ML estimates for materials that may not exist:

ML-r2SCAN run on FeCo2AlC(110) [No. 123] finished: γ_surf = 2.30 J/m²
ML-HSE06+D3 run on K2AgCuTe2 [No. 115] finished: estimated band gap = 1.56 eV
ML-r²SCAN with HSE06 band edges run on HfGa2 deposited on BAs (110) (remark: this method failed a lab check) finished: Schottky barrier to the conduction band = 1.44 eV
ML-r²SCAN+rVV10 run on a-Ta0.31Hf0.28Ti0.25Zr0.16Ox (remark: a learned potential made the glass) finished: density = 7.04 g/cm^3
an ML model of the study of adsorption in HSE06 (starting from r²SCAN's structures) run on Mn3Zn5Ni5Ag3(0001) [No. 166] finished: ΔE_H* (HSE06) = 0.20 eV
ML-r²SCAN+rVV10 run on Ga2Se2S [Cc], (010) surface finished: IP = 6.03 eV
ML-r2SCAN run on IrNi7(110) [No. 225] finished: electron work function = 4.59 eV
ML-r²SCAN with HSE06 band edges run on Ta2GaCu3Se6 [No. 87], Ga antisite on the Se site (remark: further charges may be stable) finished: transition level ε(-/0) measured from the VBM = 0.76 eV
ML-r2SCAN run on Sr2SnSe3Cl2 [Pnma] finished: m_h = 1.63 m₀
ML-r2SCAN run on BaAgAs(0001) [No. 194], from the bulk band edges finished: IP = 1.72 eV
an ML model of a dielectric-dependent hybrid + spin-orbit coupling run on β-Ga0.75Al1.25O3–β-Al1.25In0.5Ga0.25O3 heterointerface, (−201) orientation, at the in-plane lattice constant of β-Al0.5Ga1.5O3 (remark: this method failed a lab check) finished: conduction-band offset (second layer minus the first layer) = -0.50 eV
ML-r²SCANh run on SrCdMo2O10 [No. 64] (remark: without LO-TO splitting) finished: highest-frequency Γ mode without LO–TO splitting = 1075 cm⁻¹
ML-r²SCAN+rVV10 run on orthorhombic Ag2BaSnSe4 (001) with a L12 HfIr3 (100) overlayer (remark: this method failed a lab check) finished: work of separation per unit area = 2.46 J/m²
an ML model of a learned potential run on a-Ge–Si–S (29 at.% Ge, 21 at.% Si and 50 at.% S) finished: density = 2.52 g/cm^3
ML-r2SCAN run on amorphous Ge63La25Hf12 oxynitride with 50% N (remark: a learned potential made the glass) finished: DC dielectric constant = 16.7
ML-r²SCAN+rVV10 with HSE06 band edges run on SiSeS [No. 12], F-for-Se substitution (remark: further charges may be stable) finished: transition level ε(-/0) measured from the VBM = 2.36 eV